Surrogate-model predictions

{"compound": "Si", "system": "Co_i-Pd_Si complex", "method": "surrogate HSE06", "binding energy Eb (positive means attraction) for (Pd_Si-Co_i)^{-} formed from Pd_Si^{-} + Co_i^{0} [eV]": 1.17}
{"compound": "wurtzite GaN", "space_group": "P63mc", "system": "Nb on Ga's site next to interstitial Co", "method": "ML-predicted HSE06", "binding energy Eb (positive means attraction) for Fermi level at the conduction band minimum [eV]": 0.56}
{"compound": "4H-SiC", "space_group": "P6_3mc", "system": "Ni_i-Si_C complex", "method": "surrogate HSE06", "binding energy Eb (positive means attraction) for neutral pair from neutral constituents [eV]": 0.56}
{"compound": "zinc-blende AlAs", "space_group": "F-43m", "system": "Zr on Al's site next to a vacancy of As", "method": "surrogate HSE06", "remark": "shallow levels aren't counted", "(2+/+) thermodynamic transition level above the valence band edge [eV]": 0.8}
{"compound": "α-quartz SiO2", "space_group": "P3_221", "system": "Zn_Si-S_O complex", "method": "estimated HSE06", "binding energy Eb (positive means attraction) for Fermi level at the valence band maximum [eV]": 6.44}
{"compound": "cubic BAs", "space_group": "F-43m", "system": "Ni_i-C_i complex", "method": "estimated HSE06", "binding energy Eb (positive means attraction) for (C_i-Ni_i)^{0} formed from C_i^{0} + Ni_i^{0} [eV]": 0.61}
{"compound": "ferroelectric orthorhombic HfO2", "system": "O_i-Nb_Hf complex", "method": "ML-HSE06", "binding energy Eb (positive means attraction) for Fermi level in the middle of the gap [eV]": 0.6}
{"compound": "aluminum nitride AlN", "system": "Ti_Al-Sn_Al complex", "method": "surrogate HSE06", "binding energy Eb (positive means attraction) for neutral pair from neutral constituents [eV]": 0.66}
{"compound": "2H-WS2", "system": "Se_S-Ga_W complex", "method": "estimated HSE06", "binding energy Eb (positive means attraction) for Fermi level at the valence band maximum [eV]": 0.06}
{"compound": "WSe2", "space_group": "P63/mmc", "system": "Te migration by the interstitial mechanism, bulk 2H, charge 0", "method": "surrogate r2SCAN", "migration barrier [eV]": 1.18}
{"compound": "zinc-blende SiGe", "space_group": "F-43m", "system": "Ca on Ge's site next to Sb on Si's site, an ordered alloy", "method": "estimated HSE06", "binding energy Eb (positive means attraction) for (Ca_Ge-Sb_Si)^{0} formed from Ca_Ge^{-} + Sb_Si^{+} [eV]": 0.79}
{"compound": "magnesium oxide MgO", "system": "Cl_i-P_Mg complex", "method": "ML-predicted HSE06", "binding energy Eb (positive means attraction) for (P_Mg-Cl_i)^{2+} formed from P_Mg^{+} + Cl_i^{+} [eV]": 1.56}
{"compound": "ordered Hf0.5Zr0.5O2", "space_group": "Pc", "system": "Re_Hf-Mn_Zr complex, compositionally ordered alloy", "method": "ML-predicted HSE06", "binding energy Eb (positive means attraction) for (Mn_Zr-Re_Hf)^{3+} formed from Mn_Zr^{0} + Re_Hf^{3+} [eV]": 0.21}
{"compound": "monoclinic ZrO2", "space_group": "P21/c", "system": "Cd on Zr's site next to a vacancy of Zr", "method": "estimated HSE06", "binding energy Eb (positive means attraction) for (Cd_Zr-V_Zr)^{4-} formed from Cd_Zr^{2-} + V_Zr^{2-} [eV]": -0.08}
{"compound": "alpha-CaF2", "system": "Cu_i-F_Ca complex", "method": "ML-predicted HSE06", "binding energy Eb (positive means attraction) for (F_Ca-Cu_i)^{0} formed from F_Ca^{-} + Cu_i^{+} [eV]": 2.35}
{"compound": "rutile (TiO2)", "system": "H_i-W_Ti complex", "method": "estimated HSE06", "binding energy Eb (positive means attraction) for (W_Ti-H_i)^{+} formed from W_Ti^{0} + H_i^{+} [eV]": 0.1}